Properties predicted by machine learning for materials that may not exist:

When ScNbRu₂ (space group #225) is calculated with ML-r2SCAN+rVV10, the formation energy is -0.6 eV/atom. We ran ML-HSE06 on C at the Te position (C_Te) in KNaTe (space group #62) (remark: further charges may be stable) and found that its transition level above valence band (0/-1) is 2.5 eV. We ran ML-HSE06 on MgIn₁₄SnO₂₄ (space group #2) and found that its estimated band gap is 2.7 eV. When La₁₂CoTa₃O₂₈ (space group #5) is calculated with ML-PBE0, the formation energy is -3.3 eV/atom.